| Compound | Method | Remark | Estimated band gap energy by the Tauc method [eV] |
|---|---|---|---|
| amorphous Si61Zn28La11 oxide | ML-r²SCAN with HSE06's shift | a learned potential made the glass; this method failed a lab check | 5.62 |